# Output of a DFT surrogate for known or invented materials (not calculations)

ML-r²SCAN predicts that ZrSF2 in #129 has a bulk modulus of 145 GPa.
ML-r2SCAN+rVV10 gives FrAlP3H8N9 in #14 a bulk modulus of 35.4 GPa.